Surrogate-model predictions (not first-principles results):

With ML-r²SCAN, we obtain for Ti12LuC11 (P4mm, #99) an elastic tensor component C12 of 106 GPa.
Calculations on Ga2Zr2Ti5 (Cmce, #64) with ML-r²SCAN yield an ωp,max of 2.20 eV.